# Machine-learning estimates for real and hypothetical materials (not simulated directly)

1. P2S5 (space group C2): ML-r2SCAN+rVV10 electron effective mass 1.34 m_e
2. Cu2P2O7 (space group C2/m), (001) surface, from the bulk band edges: ML-DFT-HSE06 ionization potential 8.67 eV
3. NaBiO2 (space group P4/nmm, #129): ML-rev-vdW-DF2 predicted band gap 0.65 eV
4. TiLiIr (space group Pnma, #62): ML-DFT-r2SCAN bulk modulus 132 GPa
5. Ca2CuHg3As4Se12 (space group P-1, #2), at a temperature of 300 K: ML-r2SCAN+rVV10 isotopically pure lattice thermal conductivity 0.47 W/(m K)
6. (10-11) V2CS2 surface (space group P-3m1, #164): ML-r2SCAN+rVV10 surface energy 0.60 J/m2
7. amorphous Sn15.5Al11.8In9.6O63.1: ML-r2SCAN+rVV10 (remark: a learned potential made the glass) Young's modulus 132 GPa
8. (101) ZrSn2O6 surface (space group P4_2/mnm, #136), from the bulk band edges: ML-DFT-HSE06 ionization potential 8.27 eV
9. GeS(100)/NaTmS2(10-14) heterojunction: ML-r2SCAN+rVV10 with HSE06 band edges (remark: 4f levels left out) valence offset (film less substrate) 1.02 eV
10. KBa2Cr2F11 (space group P21), (010) surface, from the bulk band edges: ML-r2SCAN+U ionization potential 6.72 eV
11. Mg3WPd12 (space group P4/mmm, #123): ML-DFT-r2SCAN predicted band gap 0.00 eV
12. interface of Ba0.5Pb0.5Ti0.75Ge0.25O3 with CaSnO3, strained to NaTa0.5Sb0.5O3 (001): an ML model of a dielectric-dependent hybrid with spin–orbit coupling (remark: this method failed a lab check) hole barrier from the first layer into the second 1.78 eV